{"compound": "ScZrAsTe3", "space_group": "Pmmm, orthorhombic", "method": "ML-r2SCAN", "estimated E_gap [eV]": 0.00}
{"compound": "NbP(001) [I41md] with a MgCu2(110) [Fd-3m] overlayer, fit 2", "method": "ML-r2SCAN+rVV10", "remark": "this method failed a lab check", "work of separation W_sep [J/m²]": 3.44}
{"compound": "Co alloyed with F (T = 900 K)", "method": "ML-r2SCAN", "segregation free energy at grain boundaries (ΔF_seg) [eV]": -1.24}
{"compound": "K2LiBO3", "space_group": "C2, monoclinic", "method": "ML-r2SCAN", "estimated E_gap [eV]": 4.34}
{"compound": "BeS", "space_group": "I4/m, tetragonal", "method": "ML-r2SCAN+rVV10", "m_e* [m_0]": 0.49}
{"compound": "Sr2Ir4AlSn3", "space_group": "P4/mmm, tetragonal", "method": "ML-r2SCAN", "formation energy [eV per atom]": -0.58}
{"compound": "LiBa4MnWTeO12", "space_group": "Cm, monoclinic", "method": "ML-HSE06", "electronic contribution to the dielectric constant": 4.07}
{"compound": "RbBaInMoO6", "space_group": "F-43m, cubic", "method": "ML-r2SCAN, quasi-harmonic to first order", "mean linear thermal expansion coefficient at 300 K from r2SCAN [ppm/K]": 10.0}
{"compound": "Mo2(PO4)(P2O7)", "space_group": "C2, monoclinic", "method": "ML-r2SCAN+U", "B_0 [GPa]": 81}
{"compound": "C13H10N4O", "space_group": "P-1, triclinic", "method": "ML-r2SCAN+rVV10", "m_e* [m_0]": 6.3}
{"compound": "Rh5Pt4Cu4", "space_group": "I4/m, tetragonal", "method": "ML-r2SCAN", "estimated E_gap [eV]": 0.00}
{"compound": "YIrAl11", "space_group": "C2/m, monoclinic", "method": "ML-r2SCAN", "plasma energy [eV]": 5.48}